## interface of In0.5625Al0.25Ga0.1875As0.25P0.75 with Al0.25Ga0.75As0.0625Sb0.9375 grown on InP(001)
ML-HSE06 + spin-orbit coupling results
remark: this method failed a lab check
valence band offset E_v(In0.5625Al0.25Ga0.1875As0.25P0.75) − E_v(Al0.25Ga0.75As0.0625Sb0.9375): -1.04 eV

## Ca11InSb9 [P-1]
ML-HSE06 results
predicted E_gap: 1.00 eV

## Ba0.5Pb0.5Zr0.25Ti0.75O3/KTaO3 on La0.5Bi0.5InO3(001)
an ML model of a dielectric-dependent hybrid + spin-orbit coupling results
remark: this method failed a lab check
valence band offset E_v(Ba0.5Pb0.5Zr0.25Ti0.75O3) − E_v(KTaO3): 0.49 eV

## amorphous SiHfOx (Si:Hf = 51:49)
ML-r²SCAN+rVV10 results
remark: a learned potential made the glass
mass per unit volume: 5.47 g/cm³

## RuAl(110)/AlN(10−10) stack
ML-r²SCAN+rVV10 results
remark: this method failed a lab check
interfacial cleavage energy: 2.61 J/m²

## FrPO2F2 [Pnma]
ML-r²SCAN results
hole effective mass: 13.3 mₑ

## NiAl(110)/B2O3(01−11) stack
ML-r²SCAN+rVV10 with HSE06 band edges results
n-type Schottky barrier height: 3.33 eV

## LiMgPdSn-type TiFeCoAl
ML-HSE06 results
electronic dielectric constant: 24.7

## BiCrSbO6 [Cc]
ML-r²SCAN+U and HSE06 results
electronic dielectric constant: 5.61

## Rh2Ge on α-Ga2O3(0001)
ML-r²SCAN with HSE06 band edges results
remark: this method failed a lab check
n-type Schottky barrier height: 1.52 eV

## Er3CuPd2O6 [Pm]
ML-r²SCAN results
hole effective mass: 1.71 mₑ

## Sr4La3Zn9CuIr2 [Pm]
ML-r²SCAN results
predicted E_gap: 0.00 eV